ML estimates for materials that may not exist.

ML-r2SCAN+rVV10 predicts that P-3m1 Sb2Te(0001) on P63mc MoN(10-10) (remark: this method failed a lab check) has a work of separation per unit area of 1.15 J m-2.
ML-r2SCAN+rVV10 gives cubic Nb3Pt(110) on top of cubic perovskite KTaO3(110) (remark: this method failed a lab check) a work of separation per unit area of 2.29 J m-2.
ML-r2SCAN+rVV10 predicts that bct In(101) on top of cubic MgSe(100) (remark: this method failed a lab check) has a work of separation per unit area of 0.43 J m-2.
ML-r2SCAN+rVV10 predicts that cubic MgPd(100) on top of tetragonal Ba2OTe(001), lattice match 2 (remark: this method failed a lab check) has a work of separation per unit area of 0.97 J m-2.